Surrogate-model predictions

| Compound | Case | Functional | Result |
|---|---|---|---|
| monoclinic HfO2 | K substituting for Hf next to one F atom in place of a host O atom | surrogate HSE06 | neutral-state association energy 5.5 eV |
| wurtzite GaN | Zn occupying one Ga site directly beside Ba substituting for Ga | ML-predicted HSE06 | binding energy with the Fermi level at mid-gap -0.19 eV |